Predictions of a model fitted to DFT for possibly hypothetical materials (not calculations):

formula & space group & theory & result \\
\hline
BiCuNiSe3 & P212121 & ML-DFT (r2SCAN) & hole mass 1.16 m_e \\
PuCs$_5$O$_6$ & #12 & ML-r²SCAN+U & hole mass 3.5 m_e \\
NbTa$_3$I$_4$O$_{20}$ & #6 & ML-DFT (r2SCAN) & hole mass 3.5 m_e \\
Ba$_2$SeO$_5$ & #107 & ML-DFT (r2SCAN) & hole mass 3.3 m_e \\
Cs8Np4BiTe12As3S4 & R3m & ML-DFT (r2SCAN) & hole mass 3.9 m_e \\
Rb2Pd3S4 & Fddd & ML-r²SCAN+rVV10 & hole mass 2.30 m_e \\
P19H15N3O2 & P-1 & ML-r²SCAN+rVV10 & hole mass 5.8 m_e \\
MoN$_2$ & #227 & ML-DFT (r2SCAN) & hole mass 0.60 m_e \\
K3Mg2NiF9 & P-3m1 & ML-r²SCAN+U+rVV10 & hole mass 14.5 m_e \\
Tl$_2$Rb$_3$KBr$_6$ & #12 & ML-r²SCAN+rVV10 & hole mass 5.3 m_e \\
AcFrPo$_2$ & #166 & ML-r²SCAN+rVV10 & hole mass 0.82 m_e \\
SrV13O18 & P1 & ML-r²SCAN+U & hole mass 15.0 m_e \\
SrSn$_4$O$_4$·3H$_2$O & #2 & ML-r²SCAN+rVV10 & hole mass 1.73 m_e \\
WBi$_2$USc$_2$O$_{12}$ & #71 & ML-DFT (r2SCAN) & hole mass 1.45 m_e \\
C$_{12}$H$_{15}$NO$_6$ & #4 & ML-r²SCAN+rVV10 & hole mass 10.9 m_e \\
YLaTl$_2$Se$_4$ & #10 & ML-r²SCAN+rVV10 & hole mass 0.33 m_e \\
Na$_2$GeTe$_2$S & #36 & ML-DFT (r2SCAN) & hole mass 1.05 m_e \\
Ga$_3$LiNa$_2$F$_{12}$ & #166 & ML-DFT (r2SCAN) & hole mass 12.7 m_e \\
Ag$_2$GeF$_6$ & #136 & ML-DFT (r2SCAN) & hole mass 7.1 m_e \\
Mg$_3$O$_2$S & #12 & ML-DFT (r2SCAN) & hole mass 1.40 m_e \\
CuSi$_2$O$_5$ & #15 & ML-DFT (r2SCAN) & hole mass 13.0 m_e \\
HoGeSbO6 & P312 & ML-DFT (r2SCAN) & hole mass 4.9 m_e \\
Ga$_8$Al$_{21}$B$_3$Te$_{48}$ & #115 & ML-r²SCAN+rVV10 & hole mass 1.29 m_e \\
Hf$_2$CaBaSe$_2$S$_4$ & #2 & ML-r²SCAN+rVV10 & hole mass 0.74 m_e \\
Ga1 H1 O5 S1 & C2/c & ML-DFT (r2SCAN) & hole mass 3.04 m_e \\
CaAl2Sb2O9 & Cc & ML-DFT (r2SCAN) & hole mass 4.5 m_e \\
TcAg$_2$I$_5$Cl & #99 & ML-r²SCAN+rVV10 & hole mass 0.94 m_e \\
Ca$_2$BaSe$_3$ & #164 & ML-r²SCAN+rVV10 & hole mass 0.75 m_e \\
Al$_2$AcH$_7$BrN & #2 & ML-DFT (r2SCAN) & hole mass 1.73 m_e \\
Al$_2$BaTe$_4$ & #87 & ML-r²SCAN+rVV10 & hole mass 0.66 m_e \\
SnMnCu$_2$S$_4$ & #121 & ML-HSE06 with spin-orbit coupling where it matters, averaged at 300 K, over all directions & mean hole mass in HSE06 1.14 mₑ \\
RuAlCa$_2$O$_6$ & #14 & ML-r²SCAN+U & hole mass 3.3 m_e \\